The following values are all machine-learning estimates of the named functional's results, rather than calculations or measurements. Some random noise has been added.

According to estimated r2SCAN, the solute segregation energy (energy with the dopant at its preferred interface site less that with it in the semiconductor) for an interstitial B atom at the interface of Si(001) with an overlayer of Sb (remark: an idealized interface) equals about -2.0 eV.
In the case of a substitutional S atom where Pt3Si meets SiGe(001) (remark: an idealized interface), the solute segregation energy (energy with the dopant at its preferred interface site less that with it in the semiconductor) from estimated r2SCAN is about -2.17 eV.
Estimated r2SCAN puts the interfacial segregation energy (energy at the preferred interface site, taking the semiconductor interior as zero) for an interstitial Al atom at the Ge(111) face beneath a layer of Hf3Si2 (remark: an idealized interface) at about -2.8 eV.
The interfacial dopant segregation energy that estimated r2SCAN assigns to a substitutional As atom at the interface of Cr (bcc) on Ge(001) (remark: an idealized interface) is about -1.27 eV.
